ML estimates for real and hypothetical materials (not calculations).

Crystal; Theory; Remark; CN_avg
melt-quenched amorphous Ni₄₆Al₃₇P₁₇; ML-r²SCAN; a learned potential made the glass; 11.2
glassy Se₄₉Nb₄₆P₅; ML-r2SCAN+rVV10; a learned potential made the glass; 6.6
glassy As₃₄Ge₃₃Se₂₃Sc₁₀; ML-r2SCAN+rVV10; a learned potential made the glass; 3.6
melt-quenched amorphous Ti₇₇Ge₂₃ (2.506 g/cc); ML-r2SCAN+rVV10; "a learned potential made the glass; the potential biases the coordination"; 8.9
amorphous C35B65 at 2.469 g/cm³; ML-r2SCAN+rVV10; "a learned potential made the glass; the potential biases the coordination"; 4.5
melt-quenched amorphous Ti₇₆Cu₂₄ (2.184 g/cc); ML-r2SCAN+rVV10; "a learned potential made the glass; the potential biases the coordination"; 9.8
melt-quenched amorphous Fe₇₁P₂₆Co₃; ML-r²SCAN; a learned potential made the glass; 12.0
melt-quenched amorphous Cu₆₈Co₂₃Nb₉; ML-r²SCAN; a learned potential made the glass; 12.3
melt-quenched amorphous Ni₉₄Nb₆ (2.987 g/cc); ML-r2SCAN+rVV10; "a learned potential made the glass; the potential biases the coordination"; 9.3
glassy H₅₉C₃₀O₆Si₅ (1.895 g/cc); ML-r2SCAN+rVV10; "a learned potential made the glass; the potential biases the coordination"; 3.8
melt-quenched amorphous Ti₄₃Zr₃₄Hf₁₆Si₇; ML-r²SCAN; a learned potential made the glass; 12.0
glassy Te₇₄Zn₁₁Ag₁₁Se₄; ML-r2SCAN+rVV10; a learned potential made the glass; 3.2
glassy Zr₅₃O₄₇ (2.019 g/cc); ML-r2SCAN+rVV10; "a learned potential made the glass; the potential biases the coordination"; 6.4
glassy Si₀.₁₅C₀.₄₄N₀.₂₄H₀.₁₇ (1.940 g/cc); ML-r2SCAN+rVV10; "a learned potential made the glass; the potential biases the coordination"; 3.1
glassy Te₉₅Sn₅; ML-r2SCAN+rVV10; a learned potential made the glass; 2.5
glassy Sb₆₀S₂₂Te₁₃Si₅; ML-r2SCAN+rVV10; a learned potential made the glass; 2.8
amorphous Mn48Sb2Se38Te12; ML-r2SCAN+rVV10; a learned potential made the glass; 5.0
melt-quenched amorphous Ta₄₃Co₃₁Ti₂₆; ML-r²SCAN; a learned potential made the glass; 12.6
glassy Te₈₅Sb₈Ge₇; ML-r2SCAN+rVV10; a learned potential made the glass; 2.4
glassy Se₆₃As₂₅Ge₁₂; ML-r2SCAN+rVV10; a learned potential made the glass; 2.5
glassy Te₄₇Sb₃₀Ge₁₇Se₆; ML-r2SCAN+rVV10; a learned potential made the glass; 2.8
glassy Te₈₅Si₁₅; ML-r2SCAN+rVV10; a learned potential made the glass; 2.4
amorphous As7Ge48Te25Se20; ML-r2SCAN+rVV10; a learned potential made the glass; 3.0
melt-quenched amorphous Ti₇₇B₁₅Si₈; ML-r²SCAN; a learned potential made the glass; 11.8
amorphous Si77N13C10 at 2.551 g/cm³; ML-r2SCAN+rVV10; "a learned potential made the glass; the potential biases the coordination"; 3.8
melt-quenched amorphous Fe₆₆Ga₁₉P₁₅; ML-r²SCAN; a learned potential made the glass; 12.0
glassy Se₅₃S₂₇Ge₁₂Si₈; ML-r2SCAN+rVV10; a learned potential made the glass; 2.4
amorphous Co68Nb18P14; ML-r²SCAN; a learned potential made the glass; 12.2
glassy Si₀.₁₆B₀.₄H₀.₄₄ (2.255 g/cc); ML-r2SCAN+rVV10; "a learned potential made the glass; the potential biases the coordination"; 5.4
amorphous C48H52 at 1.821 g/cm³; ML-r2SCAN+rVV10; "a learned potential made the glass; the potential biases the coordination"; 3.6
glassy Se₄₉Sr₂₆As₂₅; ML-r2SCAN+rVV10; a learned potential made the glass; 3.8
amorphous Ge24Sb17Te59; ML-r2SCAN+rVV10; a learned potential made the glass; 2.8